Estimated by a model fitted to DFT

Crystal; Functional; Remark; Work of separation [J/m²]
half-Heusler YNiSb(110) with a cubic YMg(100) overlayer; surrogate r2SCAN+rVV10; this method failed a lab check: work of separation; 2.22
trigonal Ac2O3(0001) with a cubic FeCo(110) overlayer; surrogate r2SCAN+rVV10; this method failed a lab check: work of separation; 1.48
cubic Ca(110) with a cubic NiAl(111) overlayer; surrogate r2SCAN+rVV10; -; 2.59
hexagonal WC(10-10) with a monoclinic Ni3Sn4(001) overlayer; surrogate r2SCAN+rVV10; -; 2.96
cubic Nb3Pt(110) with a hexagonal Ti2InN(0001) overlayer; surrogate r2SCAN+rVV10; -; 5.13
V(110) deposited on TiAl-terminated Ti3AlC(001); surrogate r2SCAN+rVV10; this method has passed no lab check, and failed one on pairs that react; 3.87
tetragonal Ta4N5(100) with a cubic CoGa(110) overlayer; surrogate r2SCAN+rVV10; -; 2.37
cubic RbCl(100) with a monoclinic BiVO4(010) overlayer; surrogate r2SCAN+rVV10; -; 0.32
Cmcm TaB(010) on P42/mnm CrO2(110); surrogate r2SCAN+rVV10; -; 3.79
C40 TaGe2(0001) with a MAX-phase Ti2AlN(0001) overlayer; surrogate r2SCAN+rVV10; -; 5.46
Fe(110) on WC-ended W2C(110) (ζ-Fe2N structure); surrogate r2SCAN+rVV10; this method has passed no lab check, and failed one on pairs that react; 4.43
trigonal PtS2(0001) with a MoSi2-type OsAl2(001) overlayer; surrogate r2SCAN+rVV10; -; 1.57
rhombohedral LiPb(01-12) with a hexagonal Zr5Si3(10-10) overlayer; surrogate r2SCAN+rVV10; -; 2.08
tetragonal Pb2ZrTiO6(100) [perovskite (110)] with a tetragonal BaMoO4(001) overlayer; surrogate r2SCAN+rVV10; -; 0.94
tetragonal Nb3Si(100) with a hexagonal Nb5N6(10-10) overlayer; surrogate r2SCAN+rVV10; -; 4.35
cubic Nb3Pt(110) with a hexagonal SrPd5(11-21) overlayer; surrogate r2SCAN+rVV10; -; 4.1
cubic LaPb3(111) with a tetragonal FeNi(001) overlayer; surrogate r2SCAN+rVV10; -; 2.11
orthorhombic KO(010) with an antifluorite Mg2Si(110) overlayer; surrogate r2SCAN+rVV10; -; 0.73
wurtz-stannite Cu2CdSiSe4(010) with a hexagonal Sc5Ge3(0001) overlayer; surrogate r2SCAN+rVV10; this method failed a lab check: work of separation; 1.87
orthorhombic W2C(010) with an orthorhombic V6Si5(010) overlayer; surrogate r2SCAN+rVV10; -; 4.8
orthorhombic Ca2Si(100) with a tetragonal TaMoN(001) overlayer; surrogate r2SCAN+rVV10; this method failed a lab check: work of separation; 0.91
cubic LaN(100) with a rhombohedral Bi4Se3(0001) overlayer; surrogate r2SCAN+rVV10; this method failed a lab check: work of separation; 0.72
Ce(001) on Y-ended YB2(11−21) (aluminium diboride structure); surrogate r2SCAN+rVV10; this method has passed no lab check, and failed one on pairs that react; 1.91
trigonal SrMg2As2(10-11) with a B2 VTc(110) overlayer; surrogate r2SCAN+rVV10; this method failed a lab check: work of separation; 1.6
P63/m Nb3Se4(10-10) on Cmcm LaRh(010); surrogate r2SCAN+rVV10; -; 1.27
F-43m GaN(111)B on Fm-3m Rb2Se(111); surrogate r2SCAN+rVV10; -; 1.2
orthorhombic BaH2(001) with a monoclinic CuAl(10-1) overlayer; surrogate r2SCAN+rVV10; this method failed a lab check: work of separation; 1.2
CsCl-type TlCl(110) with an α-Ti3AlC2(0001) overlayer; surrogate r2SCAN+rVV10; this method failed a lab check: work of separation; 1.84
P63/mcm Hf5Al3N(10-11) on Im-3m Ta(110); surrogate r2SCAN+rVV10; -; 3.71
orthorhombic FeB(110) with a hcp Er(10-10) overlayer; surrogate r2SCAN+rVV10; -; 3.52
orthorhombic Sr2SnS4(010) with an antiperovskite Ti3AlN(110) overlayer; surrogate r2SCAN+rVV10; this method failed a lab check: work of separation; 2.52
cubic Rb2Te(110) with an orthorhombic FeSe2(101) overlayer; surrogate r2SCAN+rVV10; -; 0.42